A fitted model's guesses for known or invented materials:

Formula & Symmetry & Theory & Resistivity–mean free path product (ρλ) [×10⁻¹⁶ Ω m²] \\
\hline
Ca4PtSb3 & No. 25 & ML-DFT (r2SCAN) & 41.1 \\